Machine-learning estimates, not calculations

GdTaO4(001)/IrF3(01-12) stack | ML-r2SCAN+rVV10 | ideal work of separation: 1.9 J/m^2
NbC(100)/TiW(100) [bcc (100)] stack | ML-r2SCAN+rVV10 | ideal work of separation: 5.1 J/m^2
V2GaC(0001)/ScTaO4(010) stack | ML-r2SCAN+rVV10 (remark: this method failed a lab check: work of separation) | ideal work of separation: 2.03 J/m^2
Cu2SnTe3(010)/Mg2PN3(100) stack | ML-r2SCAN+rVV10 (remark: this method failed a lab check: work of separation) | ideal work of separation: 0.51 J/m^2
Fm-3m Co(111) on Fd-3m PrMg2(111) | ML-r2SCAN+rVV10 | ideal work of separation: 3.11 J/m^2
Ibam V6Si5(010) on Pm-3m LaZn(100) | ML-r2SCAN+rVV10 | ideal work of separation: 3.18 J/m^2
TiSi2(001) [Cmcm]/TlI(111) stack | ML-r2SCAN+rVV10 (remark: this method failed a lab check: work of separation) | ideal work of separation: 0.52 J/m^2
Fm-3m ThN(100) on C2/c NdB3O6(10-1) | ML-r2SCAN+rVV10 (remark: this method failed a lab check: work of separation) | ideal work of separation: 1.58 J/m^2
TaC(100)/SmSI(0001) stack | ML-r2SCAN+rVV10 (remark: this method failed a lab check: work of separation) | ideal work of separation: 0.43 J/m^2
Cmcm YSi(111) on Fm-3m Cu(111) | ML-r2SCAN+rVV10 | ideal work of separation: 2.46 J/m^2
Rh(100)/Pt2Si3(0001) stack | ML-r2SCAN+rVV10 | ideal work of separation: 4.64 J/m^2
SiC(11−20) (4H type)–CuPd(110) interface | ML-r2SCAN+rVV10 (remark: this method failed its lab check) | ideal work of separation: 3.08 J/m^2
DyH2(111)/Nb5Te4(110) stack | ML-r2SCAN+rVV10 | ideal work of separation: 1.23 J/m^2
In2O3(110) (bixbyite type)–Tl(0001) interface | ML-r2SCAN+rVV10 (remark: this method failed a lab check: a work of adhesion's change between two substrates) | ideal work of separation: 1.01 J/m^2
TaAs(001)/MgTe(11-20) stack | ML-r2SCAN+rVV10 (remark: this method failed a lab check: work of separation) | ideal work of separation: 1.5 J/m^2
Fe(100)/Ca2SiO4(100) stack | ML-r2SCAN+rVV10 (remark: this method failed a lab check: work of separation) | ideal work of separation: 0.72 J/m^2
TbZn(110)/KI(100) stack | ML-r2SCAN+rVV10 (remark: this method failed a lab check: work of separation) | ideal work of separation: 0.5 J/m^2
P4/mbm V3B2(110) on Fm-3m SrF2(110) | ML-r2SCAN+rVV10 (remark: this method failed a lab check: work of separation) | ideal work of separation: 1.21 J/m^2
Y4C5(100)/AlInN2(100) [wurtzite (11-20)] stack | ML-r2SCAN+rVV10 (remark: this method failed a lab check: work of separation) | ideal work of separation: 1.91 J/m^2
R3m NiS(11-20) on P-3m1 HfS2(0001) | ML-r2SCAN+rVV10 (remark: this method failed a lab check: work of separation) | ideal work of separation: 0.29 J/m^2
Tc(10-10)/ThO2(110) stack | ML-r2SCAN+rVV10 (remark: this method failed a lab check: work of separation) | ideal work of separation: 1.33 J/m^2
Pm-3m HoMg(100) on F-43m AlAs(110) | ML-r2SCAN+rVV10 (remark: this method failed a lab check: work of separation) | ideal work of separation: 2.18 J/m^2
TaN(10-11) [P-6m2]/cubic La2O3(110) stack | ML-r2SCAN+rVV10 (remark: this method failed a lab check: work of separation) | ideal work of separation: 2.8 J/m^2
AuZn(111)/ZnGeP2(110) stack | ML-r2SCAN+rVV10 (remark: this method failed a lab check: work of separation) | ideal work of separation: 1.58 J/m^2